Surrogate-model predictions

{"compound": "Tl(0001)/LaGaO₃(010) stack", "method": "ML-r2SCAN+rVV10", "remark": "this method failed a lab check: a work of adhesion's change between two substrates", "work of separation [J/m²]": 1.3}
{"compound": "cubic CsCl(110) covered by rhombohedral Al₂O₃(0001)", "method": "ML-r2SCAN+rVV10", "work of separation [J/m²]": 1.1}
{"compound": "cubic CoSi₂(110) covered by C15 HfMo₂(110)", "method": "ML-r2SCAN+rVV10", "work of separation [J/m²]": 5.1}
{"compound": "orthorhombic La₄O₄Se₃(110) covered by tetragonal Na₂HgO₂(110)", "method": "ML-r2SCAN+rVV10", "work of separation [J/m²]": 0.9}
{"compound": "hexagonal CdSe(101̄0) covered by tetragonal Sr₄P₂O(001)", "method": "ML-r2SCAN+rVV10", "work of separation [J/m²]": 1}
{"compound": "hexagonal NiSb(101̄1) covered by hexagonal LaGa₂(101̄2)", "method": "ML-r2SCAN+rVV10", "work of separation [J/m²]": 2.3}
{"compound": "tetragonal V₃B₂(100) covered by cubic YZn(110)", "method": "ML-r2SCAN+rVV10", "work of separation [J/m²]": 3.4}
{"compound": "orthorhombic perovskite NaMgF₃(010) covered by orthorhombic Sr₂Si(001)", "method": "ML-r2SCAN+rVV10", "work of separation [J/m²]": 0.6}
{"compound": "tetragonal NbP(103) covered by cubic MgAu(100)", "method": "ML-r2SCAN+rVV10", "work of separation [J/m²]": 2.2}
{"compound": "Ag(001)/YB₆(111) stack", "method": "ML-r2SCAN+rVV10", "remark": "this method has passed no lab check, and failed one on pairs that react", "work of separation [J/m²]": 1.5}
{"compound": "I4/mmm TiH2(101) on Pmc21 AlInN2(010) [wurtzite (10-10)]", "method": "ML-r2SCAN+rVV10", "remark": "this method failed a lab check: work of separation", "work of separation [J/m²]": 2.7}
{"compound": "Fm-3m Li2S(111) on I41/amd YVO4(100)", "method": "ML-r2SCAN+rVV10", "work of separation [J/m²]": 0.5}
{"compound": "tetragonal LaCuOSe(101) covered by orthorhombic NiSi(111)", "method": "ML-r2SCAN+rVV10", "remark": "this method failed a lab check: work of separation", "work of separation [J/m²]": 1.5}
{"compound": "orthorhombic GeAsSe(001) covered by tetragonal MoSi₂(001)", "method": "ML-r2SCAN+rVV10", "remark": "this method failed a lab check: work of separation", "work of separation [J/m²]": 0.6}
{"compound": "cubic Ge(110) covered by orthorhombic BeSiN₂(010)", "method": "ML-r2SCAN+rVV10", "work of separation [J/m²]": 1.1}
{"compound": "rhombohedral BaSnF₆(101̄0) covered by fcc Cu(110)", "method": "ML-r2SCAN+rVV10", "remark": "this method failed a lab check: work of separation", "work of separation [J/m²]": 0.4}
{"compound": "R-3m NaYS2(0001) on Fd-3m Ge(100)", "method": "ML-r2SCAN+rVV10", "work of separation [J/m²]": 0.5}
{"compound": "tetragonal ZrAl₃(101) covered by NaTl-type LiGa(110)", "method": "ML-r2SCAN+rVV10", "work of separation [J/m²]": 1.9}
{"compound": "cubic LaZn(100) covered by orthorhombic W₂C(010)", "method": "ML-r2SCAN+rVV10", "work of separation [J/m²]": 3.7}
{"compound": "Pnma Fe3C(010) on I-42d ZnSnAs2(110)", "method": "ML-r2SCAN+rVV10", "remark": "this method failed a lab check: work of separation", "work of separation [J/m²]": 2.4}
{"compound": "B2 VTc(110) covered by cubic Nb₃Ge(100)", "method": "ML-r2SCAN+rVV10", "work of separation [J/m²]": 4.4}
{"compound": "trigonal CaIr₂P₂(101̄0) covered by cubic OsSi(100)", "method": "ML-r2SCAN+rVV10", "work of separation [J/m²]": 2.8}
{"compound": "rhombohedral NaBiO₃(0001) covered by cubic YPd₃(111)", "method": "ML-r2SCAN+rVV10", "remark": "this method failed a lab check: work of separation", "work of separation [J/m²]": 2.8}
{"compound": "anti-Ruddlesden–Popper Ca₄Bi₂O(001) covered by scheelite-type HfGeO₄(001)", "method": "ML-r2SCAN+rVV10", "work of separation [J/m²]": 0.8}
{"compound": "Pnma FeB(110) on Fm-3m TaN(100)", "method": "ML-r2SCAN+rVV10", "work of separation [J/m²]": 2.5}
{"compound": "cubic Nb₃Pt(100) covered by tetragonal Y₂BiO₂(101)", "method": "ML-r2SCAN+rVV10", "work of separation [J/m²]": 2.4}
{"compound": "antifluorite Na₂O(111) covered by δ-Ni₂Si(100)", "method": "ML-r2SCAN+rVV10", "remark": "this method failed a lab check: work of separation", "work of separation [J/m²]": 1.7}
{"compound": "P4/mbm KAlF4(001) on Fm-3m KI(100)", "method": "ML-r2SCAN+rVV10", "work of separation [J/m²]": 0.2}
{"compound": "antifluorite Mg₂Si(110) covered by half-Heusler YPtSb(100)", "method": "ML-r2SCAN+rVV10", "work of separation [J/m²]": 1.5}
{"compound": "bcc Li(100) covered by tetragonal Zr₅Te₄(110)", "method": "ML-r2SCAN+rVV10", "work of separation [J/m²]": 1}
{"compound": "cubic Cu₃TaS₄(110) covered by C15 ZrW₂(110)", "method": "ML-r2SCAN+rVV10", "remark": "this method failed a lab check: work of separation", "work of separation [J/m²]": 3.1}
{"compound": "rhombohedral LaCuO₃(011̄2) covered by cubic YbHg(100)", "method": "ML-r2SCAN+rVV10", "work of separation [J/m²]": 6.9}